formula, symmetry, functional, θ_Debye [K]
intermetallic YNbRh2In2, "P42/nmc, No. 137", ML-r2SCAN, 247
silver zinc chromium selenide (Ag3ZnCr8Se16), "R3m, No. 160", ML-r2SCAN, 225
CaBrF, "P4/nmm, No. 129", ML-r2SCAN, 286
molybdenum scandium carbide (MoScC), "Pnma, No. 62", ML-r2SCAN, 527
intermetallic Sr2AgAu, "Amm2, No. 38", ML-r2SCAN, 169
indium bismuth antimonide (In3Bi2Sb), "Immm, No. 71", ML-r2SCAN+rVV10, 176
calcium strontium yttrium oxide (Ca2SrYO6), "P-1, No. 2", ML-r2SCAN+U, 454
intermetallic Mg5Au4Sn, "P-3m1, No. 164", ML-r2SCAN, 186
Au2AsSe3, "Imm2, No. 44", ML-r2SCAN+rVV10, 142
GaNi3Pt4, C2/m, ML-r2SCAN, 323
sodium palladium oxide (Na2PdO2), "Immm, No. 71", ML-r2SCAN, 372
strontium zirconium fluoride (Sr2ZrF8), "C2/m, No. 12", ML-r2SCAN, 338
V2ZnGe3F22, Cm, ML-r2SCAN+U, 338
magnesium gold germanide (Mg4Au5Ge), "P4/mmm, No. 123", ML-r2SCAN, 187
Sr3Nd3Ga8Ge6C, "P-3m1, No. 164", ML-r2SCAN, 320
zirconium nickel antimonide (ZrNi9Sb2), "P4/mmm, No. 123", ML-r2SCAN, 409
cobalt copper tantalum selenide (Co2CuTa4Se12), "I-4, No. 82", ML-r2SCAN+rVV10, 200
rubidium copper chloride (RbCuCl3), "P6122, No. 178", ML-r2SCAN+rVV10, 194
calcium manganese platinum oxide (Ca4Mn2PtO10), "Cmce, No. 64", ML-r2SCAN+U, 565
intermetallic ScPd5Pt6, "Immm, No. 71", ML-r2SCAN, 273
CaGeIn6, "P4/mmm, No. 123", ML-r2SCAN, 132
scandium zinc osmium nitride (ScZn3Os2N4), "P-62m, No. 189", ML-r2SCAN, 428
LiHf3Zr3B20N26, "Pnma, No. 62", ML-r2SCAN, 668
Ba2AgAsTe, P21, ML-r2SCAN+rVV10, 193
La8As5S, "I-4, No. 82", ML-r2SCAN+rVV10, 251
intermetallic Ca3Zr4Ag8Pd15, "P-4m2, No. 115", ML-r2SCAN, 268
intermetallic NiIrSn, "F-43m, No. 216", ML-r2SCAN, 252
mercury gallium antimonide (HgGa2Sb2), "Pnma, No. 62", ML-r2SCAN+rVV10, 183
lanthanum yttrium telluride (La2YTe3), "P-3m1, No. 164", ML-r2SCAN+rVV10, 202
HfZrCTe, "P63mc, No. 186", ML-r2SCAN, 409
Rh2GeMo, "P21/m, No. 11", ML-r2SCAN, 405
CaHf4O8, C2/m, ML-r2SCAN+U, 374